orthorhombic CuGaSeTe (I2_12_12_1) by ML-DFT (r2SCAN) => bulk modulus B 62 GPa
ZrS2(0001) [P-3m1]/SrBi2O4(100) [C2/m] by ML-r2SCAN+rVV10 with HSE06 band edges => valence band lineup (ZrS2 measured from SrBi2O4) -0.78 eV